Estimated by a model fitted to DFT

anatase TiO₂ (I4₁/amd, no. 141), V_O-mediated Cl_O diffusion, charge state +1 by ML-r2SCAN → migration barrier 2.71 eV
baddeleyite-type HfO₂, substitutional Sn on the Hf site adjacent to H in an interstitial position (Sn_Hf–Hᵢ) by ML-estimated HSE06 → binding energy of the complex (positive = bound) for (Sn_Hf-Hᵢ)³⁻ from Sn_Hf²⁻ + Hᵢ⁻ -0.14 eV
cubic diamond (C), Ge-vacancy complex (Ge_C–V_C) by ML-estimated HSE06 → binding energy of the complex (positive = bound) for (Ge_C-V_C)⁰ from Ge_C⁰ + V_C⁰ 6.32 eV
rutile GeO₂ (P4₂/mnm, no. 136), In interstitial migration, charge state +1 by ML-predicted HSE06 → migration barrier 0.57 eV
4H-SiC, substitutional Cl on the C site adjacent to substitutional O on the C site (Cl_C–O_C) by surrogate HSE06 → binding energy of the complex (positive = bound) for (Cl_C-O_C)³⁺ from Cl_C²⁺ + O_C⁺ 0.76 eV
rhombohedral YOF (R-3m, no. 166), Hf interstitial migration, charge state 0 by ML-HSE06 → migration barrier 1.74 eV
orthorhombic YF₃ (Pnma, no. 62), V_F-mediated S_F diffusion, charge state 0 by surrogate r2SCAN → migration barrier 1.04 eV
CaF2 (Fm-3m), Li on Ca's site next to P on Ca's site by estimated HSE06 (remark: shallow levels aren't counted) → (3+/2+) CTL below the CBM 8.96 eV
wurtzite GaN (P63mc), interstitial C next to interstitial F by ML-HSE06 → binding energy of the complex (positive = bound) for (Cᵢ-Fᵢ)⁰ from Cᵢ⁺ + Fᵢ⁻ 1.53 eV
ZnO (zinc oxide), Zn monovacancy adjacent to Mn in an interstitial position (V_Zn–Mnᵢ) by ML-HSE06 → binding energy of the complex (positive = bound) for (V_Zn-Mnᵢ)²⁺ from V_Zn⁰ + Mnᵢ²⁺ 4.3 eV
beta-Ga₂O₃ (C2/m, no. 12), substitutional P on the Ga site adjacent to Cl in an interstitial position (P_Ga–Clᵢ) by surrogate HSE06 → binding energy of the complex (positive = bound) for (P_Ga-Clᵢ)⁻ from P_Ga⁰ + Clᵢ⁻ 0.98 eV
rhombohedral LiTaO₃ (R3c, no. 161), Fe interstitial migration, charge state +3 by ML-predicted r2SCAN → migration barrier 2.01 eV